These calculated values have been blurred a little, so none is exact

compound	symmetry	case	theory	remark	result
monoclinic HfO2	P21/c	complex of barium in place of one hafnium atom and lutetium at a hafnium site	approximate HSE06	the host may rearrange around Ba_Hf–Lu_Hf(0); the host may rearrange around Ba_Hf(0)	neutral-state association energy 0.69 eV
monoclinic ZrO2	P21/c	nearest-neighbour configuration of Ti on the Zr sublattice and Sc on the Zr sublattice	approximate HSE06	-	binding energy for Sc_Zr(0) + Ti_Zr(0) → Sc_Zr–Ti_Zr(0) 0.12 eV